Rough figures, taken from calculations and perturbed at random

With approximate HSE, we obtain for Si on Hf's site next to Si on Hf's site in HfSiO4 (I41/amd) (remark: the host may rearrange around Si_Hf(+2)) an Eb for Si_Hf⁺ + Si_Hf²⁺ ⇌ (Si_Hf–Si_Hf)³⁺ (positive if bound) of 1.56 eV.
Calculations on Sn on Si's site next to interstitial Fe in diamond cubic Si (Fd-3m) with approximate HSE yield an Eb for neutral pair from neutral constituents (positive if bound) of -0.23 eV.
Calculations on the Cu–vacancy complex (Cu_Zn–Va_Zn) in wurtzite ZnO (P6₃mc) with approximate HSE yield an Eb for Cu_Zn⁰ + Va_Zn²⁻ ⇌ (Cu_Zn–Va_Zn)²⁻ (positive if bound) of 0.51 eV.
Calculations on the vacancy–vacancy complex (Va_C–Va_C) in cubic C (Fd3̄m) with approximate HSE yield an Eb for Va_C⁻ + Va_C⁰ ⇌ (Va_C–Va_C)⁻ (positive if bound) of 3.76 eV.
With approximate HSE, we obtain for C on O's site next to interstitial Cu in alpha-Al2O3 (R-3c) (remark: the host may rearrange around C_O–Cu_i(+3); a level of C_O–Cu_i may be missing) an Eb for C_O²⁺ + Cuᵢ⁺ ⇌ (C_O–Cuᵢ)³⁺ (positive if bound) of 0.86 eV.
With approximate HSE, we obtain for the N–P complex (N_S–P_S) in 2H-MoS₂ (P6₃/mmc) (remark: N_S–P_S(-2) has its parts in two layers) an Eb for EF = Ev + Eg/2 (positive if bound) of -0.19 eV.
With approximate HSE, we obtain for C on O's site next to Sr on Hf's site in HfO2 (Pca21) (remark: C_O–Sr_Hf(+5) has rearranged away from the named sites; C_O–Sr_Hf(+5) may not be converged; the host may rearrange around C_O(+6); C_O(+6) may not be converged) an Eb for C_O⁶⁺ + Sr_Hf⁻ ⇌ (C_O–Sr_Hf)⁵⁺ (positive if bound) of 2.06 eV.
Calculations on the Ca–Nb complex (Ca_Zr–Nb_Zr) in monoclinic ZrO₂ (P2₁/c) with approximate HSE (remark: the host may rearrange around Ca_Zr(0)) yield an Eb for neutral pair from neutral constituents (positive if bound) of 2.7 eV.
With approximate HSE, we obtain for the S–vacancy complex (S_O–Va_Si) in low quartz (SiO₂) an Eb for neutral pair from neutral constituents (positive if bound) of 6.91 eV.
Calculations on the Cd–N complex (Cd_In–N_P) in zinc-blende InP (F4̄3m) with approximate HSE yield an Eb for p-type limit, EF = Ev (positive if bound) of -0.19 eV.
Calculations on the C–Si complex (C_N–Si_B) in cubic BN (F4̄3m) with approximate HSE yield an Eb for C_N⁻ + Si_B⁺ ⇌ (C_N–Si_B)⁰ (positive if bound) of 1.45 eV.
Calculations on the C–Li complex (C_O–Li_Ga) in β-Ga₂O₃ (C2/m) with approximate HSE (remark: C_O–Li_Ga(-2) has rearranged away from the named sites) yield an Eb for n-type limit, EF = Ec (positive if bound) of -0.98 eV.
With approximate HSE, we obtain for the In–H complex (In_Ge–Hᵢ) in diamond-cubic Ge an Eb for neutral pair from neutral constituents (positive if bound) of 1.87 eV.
With approximate HSE, we obtain for the Ge–Si complex (Ge_La–Si_La) in A-La₂O₃ (remark: some electrons of Ge_La–Si_La(-4) may be the host's own; Ge_La–Si_La(-4) may not be converged; the host may rearrange around Ge_La–Si_La(-4)) an Eb for Ge_La³⁻ + Si_La⁻ ⇌ (Ge_La–Si_La)⁴⁻ (positive if bound) of -0.26 eV.
Calculations on the C–O complex (Cᵢ–Oᵢ) in 4H-SiC (P6₃mc) with approximate HSE yield an Eb for neutral pair from neutral constituents (positive if bound) of 2.42 eV.
With approximate HSE, we obtain for the Y–H complex (Y_Al–Hᵢ) in wurtzite AlN an Eb for EF = Ev + Eg/2 (positive if bound) of 0.72 eV.
With approximate HSE, we obtain for the Al–Si complex (Al_Ge–Si_Ge) in alpha-quartz GeO₂ (P3₁21) an Eb for Al_Ge⁻ + Si_Ge⁰ ⇌ (Al_Ge–Si_Ge)⁻ (positive if bound) of -0.23 eV.
Calculations on the As–Si complex (As_N–Si_Ga) in hexagonal GaN with approximate HSE yield an Eb for As_N⁰ + Si_Ga⁺ ⇌ (As_N–Si_Ga)⁺ (positive if bound) of -0.1 eV.
With approximate HSE, we obtain for the Si–Zn complex (Si_Ga–Zn_Ga) in zinc-blende GaAs an Eb for neutral pair from neutral constituents (positive if bound) of 1.66 eV.
With approximate HSE, we obtain for the Ga–vacancy complex (Ga_In–Va_In) in bixbyite In₂O₃ an Eb for neutral pair from neutral constituents (positive if bound) of 0.94 eV.
With approximate HSE, we obtain for the Ca–Hf complex (Ca_La–Hf_Al) in rhombohedral AlLaO₃ an Eb for neutral pair from neutral constituents (positive if bound) of 4.79 eV.
Calculations on N on O's site next to a vacancy of Y in cubic Y2O3 (Ia-3) with approximate HSE yield an Eb for N_O²⁺ + Va_Y⁰ ⇌ (N_O–Va_Y)²⁺ (positive if bound) of 5.37 eV.
Calculations on Cl on S's site next to a vacancy of Zn in zinc-blende ZnS (F-43m) with approximate HSE (remark: the host may rearrange around Cl_S–v_Zn(+1)) yield an Eb for Cl_S⁺ + Va_Zn⁰ ⇌ (Cl_S–Va_Zn)⁺ (positive if bound) of 1.22 eV.
With approximate HSE, we obtain for the Nb–vacancy complex (Nb_Sn–Va_Sn) in rutile SnO₂ (P4₂/mnm) (remark: Nb_Sn–v_Sn can rearrange into a lower defect; v_Sn can rearrange into a lower defect) an Eb for Nb_Sn⁺ + Va_Sn³⁻ ⇌ (Nb_Sn–Va_Sn)²⁻ (positive if bound) of 3.11 eV.